{"compound": "Er2GaNi2", "space_group": "Immm", "method": "ML-DFT (r2SCAN)", "electron-phonon resistivity at 300 K [μΩ-cm]": 28.6}
{"compound": "Au4Cu", "space_group": "R-3m", "method": "ML-DFT (r2SCAN)", "electron-phonon resistivity at 300 K [μΩ-cm]": 4.35}
{"compound": "As12Bi2La3", "space_group": "P21/m", "method": "ML-DFT (r2SCAN)", "electron-phonon resistivity at 300 K [μΩ-cm]": 127}
{"compound": "C3GaV4", "space_group": "P63/mmc", "method": "ML-DFT (r2SCAN)", "electron-phonon resistivity at 300 K [μΩ-cm]": 33.9}
{"compound": "La2Pt3Si5", "space_group": "Ibam", "method": "ML-DFT (r2SCAN)", "electron-phonon resistivity at 300 K [μΩ-cm]": 41.7}
{"compound": "SSeTi5", "space_group": "I4mm", "method": "ML-DFT (PBEsol)", "electron-phonon resistivity at 300 K [μΩ-cm]": 62}
{"compound": "BaHg2In2", "space_group": "I4/mmm", "method": "ML-DFT (r2SCAN)", "electron-phonon resistivity at 300 K [μΩ-cm]": 23.7}
{"compound": "Ca2MnV3SiGe3", "space_group": "Pm", "method": "ML-DFT (PBEsol)", "electron-phonon resistivity at 300 K [μΩ-cm]": 129}